Approximate values: calculated results with some random noise added.

In this work, the (1+/2+) double donor level above the valence band for Be on Al's site next to a vacancy of Al in wurtzite AlN (P63mc) (remark: Be_Al–v_Al(+2) can rearrange into a lower defect; the host may rearrange around Be_Al–v_Al(+2); Be_Al–v_Al(+1) can rearrange into a lower defect; the host may rearrange around Be_Al–v_Al(+1); Be_Al–v_Al can rearrange into a lower defect) at the approximate PBE0 level is 1.41 eV.
Approximate DFT (r2SCAN) (3-/1-) transition level above the valence band for interstitial hydrogen paired with a germanium vacancy in quartz-type GeO2 (remark: v_Ge–H_i(-3) may not be converged; v_Ge–H_i can rearrange into a lower defect): 3.5 eV.
With approximate hybrid DFT (HSE06), the (3-/1-) transition level above the valence band for scandium substituting for hafnium paired with magnesium substituting for hafnium in baddeleyite-type HfO2 is 1.3 eV.
The (1+/2+) double donor level above the valence band obtained with approximate hybrid DFT (HSE06) for interstitial copper paired with lanthanum substituting for aluminum in corundum (Al2O3) (remark: La_Al–Cu_i(+2) is lower with its parts further apart) is 2.67 eV.
With approximate hybrid DFT (HSE06), the acceptor ionization energy (1-/0) for interstitial fluorine paired with lithium substituting for zinc in InGaZnO4 (P2/m, modeled as an ordered alloy) (remark: Li_Zn–F_i(0) can rearrange into a lower defect; Li_Zn–F_i can rearrange into a lower defect) is 1.22 eV.
For zinc substituting for aluminum paired with yttrium substituting for aluminum in alpha-Al2O3, the acceptor ionization energy (1-/0) at the approximate DFT (r2SCAN) level of theory is about 1.0 eV.
The approximate hybrid DFT (HSE06) value of the (5-/4-) transition level above the valence band for tantalum substituting for hafnium paired with strontium substituting for hafnium in polar orthorhombic HfO2 (Pca21) (remark: some electrons of Sr_Hf–Ta_Hf(-4) may be the host's own; some electrons of Sr_Hf–Ta_Hf(-5) may be the host's own; Sr_Hf–Ta_Hf(-5) may not be converged) is about 5.6 eV.
The value we adopt for the approximate hybrid DFT (HSE06) (1+/2+) double donor level above the valence band of Sn on Zn's site in wurtzite ZnO (P63mc) is about 2.3 eV.
With the approximate DFT (r2SCAN) functional, the (0/1+) donor level above the valence band for strontium substituting for zirconium paired with calcium substituting for zirconium in monoclinic ZrO2 (P21/c) (remark: the host may rearrange around Ca_Zr–Sr_Zr(+1); a lower state of Ca_Zr–Sr_Zr(+1) may be missing; the host may rearrange around Ca_Zr–Sr_Zr(0)) works out to 0.81 eV.
Within the approximate PBE0 approximation, the (3-/0) transition level above the valence band for fluorine substituting for oxygen paired with carbon substituting for aluminum in α-Al2O3 (remark: C_Al–F_O(-3) has rearranged away from the named sites; C_Al–F_O can rearrange into a lower defect) takes the value 6.17 eV.
In the approximate hybrid DFT (HSE06) description of Al on Ge's site next to N on O's site in rutile GeO2 (P42/mnm) (remark: Al_Ge–N_O(+4) may not be converged; Al_Ge–N_O(+3) has rearranged away from the named sites), the (3+/4+) transition level above the valence band is 0.2 eV.
If approximate DFT (r2SCAN) is used for sulfur substituting for oxygen paired with lanthanum substituting for hafnium in m-HfO2 (remark: a level of La_Hf–S_O may be missing), the resulting (1-/1+) transition level above the valence band is about 1.83 eV.
In approximate PBE0, the (1+/3+) transition level above the valence band associated with an oxygen vacancy paired with germanium substituting for lanthanum in A-type La2O3 is about 3.20 eV.
The approximate hybrid DFT (HSE06) (3-/2-) triple acceptor level above the valence band for titanium substituting for hafnium paired with nitrogen substituting for oxygen in baddeleyite-type HfO2 is 5.79 eV.
Checked the approximate DFT (r2SCAN) (0/1+) donor level above the valence band for an oxygen interstitial paired with sulfur substituting for oxygen in alpha-quartz SiO2 and got 0.7 eV.
The value we adopt for the approximate hybrid DFT (HSE06) (4-/2-) transition level above the valence band of interstitial hydrogen paired with an aluminum vacancy in theta-Al2O3 (C2/m) (remark: v_Al–H_i(-4) may not be converged) is about 6.73 eV.
